Machine-learning estimates, not calculations

Pm3̄m CoGa(110) on a P6/mmm NbAu₂(101̄1) substrate / ML-estimated r²SCAN+rVV10 / separation work 3.2 J/m2
C2/m Nb₆C₅(111̄) on a Fm3̄m Co(100) substrate / ML-estimated r²SCAN+rVV10 / separation work 3.4 J/m2
P6₃/mmc ScTe(101̄3) on a C2/m CuAl(001) substrate / ML-estimated r²SCAN+rVV10 / separation work 2.2 J/m2
Pnma Ir₃Si₄(100) on a Pnma Ni₂Si(101) substrate / ML-estimated r²SCAN+rVV10 / separation work 3.5 J/m2